Rough figures, taken from calculations and perturbed at random

[approximate hybrid DFT (HSE06)] rutile GeO₂, N_O–Si_Ge (remark: N_O–Si_Ge(+5) may not be converged; N_O(+5) can rearrange into a lower defect; N_O(+5) may not be converged; the host may rearrange around N_O(+5)): binding energy (positive if they attract) (N_O(+5) + Si_Ge(0) → N_O–Si_Ge(+5)) = 1.71 eV